A fitted model's guesses for possibly hypothetical materials.

* amorphous SnAsSe (atomic ratio Sn:As:Se = 6:18:76): ML-r2SCAN with HSE06's shift (remark: a learned potential made the glass; this method failed a lab check) predicted Tauc band gap 1.44 eV
* Ga4LaTlI8 (I-4, #82): ML-r2SCAN+rVV10 effective mass of a hole (m*h) 1.22 m_e
* GaAs0.9375Sb0.0625/In0.0625Ga0.9375As on GaAs(001): ML-HSE06 with spin–orbit coupling (remark: this method failed a lab check) conduction-band offset (In0.0625Ga0.9375As minus GaAs0.9375Sb0.0625) -0.04 eV
* P63/m Sr3GaN3(0001) on P2/c ScNbO4(010): ML-r2SCAN+rVV10 (remark: this method failed a lab check) ideal work of separation (W_sep) 1.38 J m-2
* Al15BC8S8 (C2, #5), (20-1) face: ML-r2SCAN+rVV10 ionization energy 5.29 eV
* In2AgAsS2 (I-4m2, #119), In-site Mn (Mn_In): ML-r2SCAN+rVV10 with HSE06 band edges (remark: further charges may be stable) (-/0) acceptor level above the valence band 0.42 eV
* Y25NbO40 (C2): ML-r2SCAN E_form -3.84 eV per atom
* BeGe2B2O8 (Pnma), (100) surface: ML-r2SCAN ionization energy 8.18 eV